# ML estimates for known or invented materials (not calculations)

With ML-RPBE, we obtain for a (100) slab of niobium chromium carbide Nb₁₅CrC₁₆ (space group Im-3m, no. 229) a RPBE adsorption energy of H of 0.11 eV. Calculations on the (100) surface of ZrSiO4 (space group I-4) with an ML model of the study of adsorption in HSE06 (starting from r2SCAN's structures) yield a ΔE_ads(CO) at the HSE06 level of -0.44 eV.